* Tb2Y3Au3F24 in P21/c: ML-r²SCAN frequency of the highest longitudinal optical (LO) mode at the Γ point 652 cm⁻¹
* Ba2Zn3Se5 in Pca21: ML-r²SCAN+rVV10 frequency of the highest longitudinal optical (LO) mode at the Γ point 255 cm⁻¹
* Ba7Hf(BO3)6 in C2: ML-r²SCAN frequency of the highest longitudinal optical (LO) mode at the Γ point 1379 cm⁻¹
* VFe2Cu4P3O17 in P-1: ML-r²SCAN frequency of the highest longitudinal optical (LO) mode at the Γ point 1137 cm⁻¹
* KTmS2 in R-3m: ML-r²SCAN+rVV10 frequency of the highest longitudinal optical (LO) mode at the Γ point 309 cm⁻¹
* AgMnZrS4 in Imma: ML-r²SCAN+rVV10 frequency of the highest longitudinal optical (LO) mode at the Γ point 363 cm⁻¹
* AgGaSiO4 in I-4: ML-r²SCAN frequency of the highest longitudinal optical (LO) mode at the Γ point 1032 cm⁻¹
* BaMn(SeO4)2 in R-3: ML-r²SCAN+U frequency of the highest longitudinal optical (LO) mode at the Γ point 902 cm⁻¹
* ScWN3 in Ama2: ML-r²SCAN frequency of the highest longitudinal optical (LO) mode at the Γ point 1005 cm⁻¹
* KPrSe2 in R-3m: ML-r²SCAN+rVV10 frequency of the highest longitudinal optical (LO) mode at the Γ point 205 cm⁻¹
* Ag4HfO4 in I-42m: ML-r²SCAN+rVV10 frequency of the highest longitudinal optical (LO) mode at the Γ point 730 cm⁻¹
* CaGaO3 in P-1: ML-r²SCAN+U frequency of the highest longitudinal optical (LO) mode at the Γ point 877 cm⁻¹
* BaCa4S5 in C2/m: ML-r²SCAN frequency of the highest longitudinal optical (LO) mode at the Γ point 332 cm⁻¹
* WAs6O12 in R-3: ML-r²SCAN frequency of the highest longitudinal optical (LO) mode at the Γ point 903 cm⁻¹
* BaSiAs2 in I212121: ML-r²SCAN+rVV10 frequency of the highest longitudinal optical (LO) mode at the Γ point 422 cm⁻¹
* SrTiO3 in P21/c: ML-r²SCAN+U frequency of the highest longitudinal optical (LO) mode at the Γ point 887 cm⁻¹